Machine-learning estimates, not calculations

crystal, functional, remark, interfacial work of separation [J/m^2]
CoGa3(111)/Mg4Nb2O9(0001) interface, ML-predicted r2SCAN+rVV10, this method failed a lab check: work of separation, 0.99
Tb(0001)/PtCoO2(01-12) interface, ML-predicted r2SCAN+rVV10, -, 4.15
Cu(100)/BaGeO3(001) interface, ML-predicted r2SCAN+rVV10, this method failed a lab check: work of separation, 0.77
P4/mbm V3B2(100) on Im-3m Fe(100), ML-predicted r2SCAN+rVV10, -, 5.92
Co2FeAl(100)/AgBr(100) interface, ML-predicted r2SCAN+rVV10, this method failed a lab check: work of separation, 1.46
Co2MnSn(100)/PbZrO3(001) interface, ML-predicted r2SCAN+rVV10, this method failed a lab check: work of separation, 2.35
C2 BaTi2O5(10-1) on Fm-3m AgBr(110), ML-predicted r2SCAN+rVV10, -, 0.8
Fm-3m Rh(111) on P6/mmm SrAg5(11-21), ML-predicted r2SCAN+rVV10, -, 2.78
aluminium diboride-type MgB2(10−11) covered by Pt(111), ML-predicted r2SCAN+rVV10, "this method has passed no lab check, and failed one on pairs that react", 3.9
TiC(100)/Nb2C(100) interface, ML-predicted r2SCAN+rVV10, -, 3.33
LaSe(100)/TbN(100) interface, ML-predicted r2SCAN+rVV10, this method failed a lab check: work of separation, 1.1
Pm-3m Pd3Sn(100) on C2/m Al2O3(100), ML-predicted r2SCAN+rVV10, this method failed a lab check: work of separation, 0.97